Surrogate-model predictions for materials that may not exist.

ML-r2SCAN+rVV10 run on B15H12O2F6 (P-1) finished: me* = 5 m_0
ML-r2SCAN+rVV10 run on In2PaCe2S6 (C2/m) finished: me* = 10 m_0
ML-DFT-r2SCAN run on La5FeP3IO14 (P-1) finished: me* = 24 m_0
ML-r2SCAN+rVV10, without spin-orbit coupling, over all directions run on Ag2CdGeTe4 (Pmn21) finished: me* = 0.09 m_0